Surrogate-model predictions for materials that may not exist (not simulated directly).

Calculations on Rb$_2$VO(As$_2$O$_7$) [P$\bar{3}$m1] with ML-r2SCAN+U yield a predicted VBM–CBM gap of 2.06 eV.
Calculations on Sc$_2$Mo$_4$Al$_3$C$_3$ [C2/c] with ML-r²SCAN yield a predicted VBM–CBM gap of 0.00 eV.